Surrogate-model predictions

formula; method; remark; W_sep [J/m^2]
trigonal Ni₂In₃ (0001) deposited on cubic Ba₂MgWO₆ (111); ML-estimated r²SCAN+rVV10; this method failed a lab check: work of separation; 1
C2/m Al2O3(100) on Pm-3m RbAu(100); ML-estimated r²SCAN+rVV10; -; 0.4
hexagonal Co (101̄0) deposited on tetragonal CuAl₂ (110); ML-estimated r²SCAN+rVV10; -; 3.9
tetragonal Ba₂SnO₄ (001) deposited on monoclinic ZrSe₃ (001); ML-estimated r²SCAN+rVV10; -; 0.4
hexagonal ThIr₅ (0001) deposited on cubic ScB₁₂ (111); ML-estimated r²SCAN+rVV10; -; 6.5
cubic LiF (100) deposited on rhombohedral Sr₂NBr (101̄4); ML-estimated r²SCAN+rVV10; -; 0.5
cubic Cu (100) deposited on cubic Fe₄N (111); ML-estimated r²SCAN+rVV10; -; 3.5
Sc-ended ScB₂ (112̄1) (aluminium diboride type) covered by Be (0001); ML-estimated r²SCAN+rVV10; this method has passed no lab check, and failed one on pairs that react; 1.9
orthorhombic YF₃ (101) deposited on monoclinic Zn₃Mo₂O₉ (001); ML-estimated r²SCAN+rVV10; -; 0.8
orthorhombic CaSO₄ (100) deposited on tetragonal SrAu₂O₄ (100); ML-estimated r²SCAN+rVV10; -; 0.8
Pnnm RuP2(010) on P4/nmm PbClF(001); ML-estimated r²SCAN+rVV10; -; 0.3
Fm-3m Co2FeAl(110) on Fm-3m BaO(100); ML-estimated r²SCAN+rVV10; this method failed a lab check: work of separation; 0.7
P-62m TaN(10-11) on I-4 ZnGa2S4(100); ML-estimated r²SCAN+rVV10; this method failed a lab check: work of separation; 1.6
orthorhombic YAlO₃ (001) deposited on cubic InP (110); ML-estimated r²SCAN+rVV10; -; 0.9
orthorhombic V₃B₄ (001) deposited on cubic YIr₂ (110); ML-estimated r²SCAN+rVV10; -; 4.8
cubic V₃Si (100) deposited on cubic Cu (100); ML-estimated r²SCAN+rVV10; -; 3.5
hexagonal NbGe₂ (101̄0) deposited on hexagonal Zr₅Si₃ (101̄0); ML-estimated r²SCAN+rVV10; -; 3.5
orthorhombic CrB (111) deposited on tetragonal Mo₅Si₃ (110); ML-estimated r²SCAN+rVV10; -; 4.7
tetragonal TiAl₃ (112) deposited on cubic VN (100); ML-estimated r²SCAN+rVV10; -; 2
cubic CdTe (100) deposited on cubic RuSi (100); ML-estimated r²SCAN+rVV10; -; 1.2
cubic TbHg (111) deposited on monoclinic NbAs₂ (201̄); ML-estimated r²SCAN+rVV10; -; 2.5
cubic LaPd₃ (100) deposited on cubic LiF (100); ML-estimated r²SCAN+rVV10; this method failed a lab check: work of separation; 0.5
orthorhombic Ir₂Si (010) deposited on tetragonal Cu₂ZnSnS₄ (001); ML-estimated r²SCAN+rVV10; this method failed a lab check: work of separation; 1.8
Fm-3m ZrN(100) on Pnnm RuSb2(101); ML-estimated r²SCAN+rVV10; this method failed a lab check: work of separation; 2